Estimates, from a fitted model

Furthermore, Ge2Sb2Te2S3 exhibits an ML-estimated fundamental gap of 0.9 eV.
Furthermore, Ba2Y0.2Tb0.8InTe5 exhibits an ML-estimated thermal conductivity of 0.273 W m⁻¹ K⁻¹.
Furthermore, Mg6AlPd10 exhibits an ML-estimated Debye θ of 307 K.
Furthermore, LaSb2O6 exhibits an ML-estimated linear thermal expansion coefficient of 6.5 10⁻⁶/K.
Furthermore, NbMo2 [Im-3m] exhibits an ML-estimated formation enthalpy of -0.11 eV atom⁻¹.
Furthermore, K2.9Cu0.1SnSe3 exhibits an ML-estimated thermal conductivity of 0.396 W m⁻¹ K⁻¹.
Furthermore, Ge1.67Bi0.33Pd exhibits an ML-estimated Debye θ of 278 K.
Furthermore, BeSnAs2 (I-42d) exhibits an ML-estimated fundamental gap of 1.3 eV.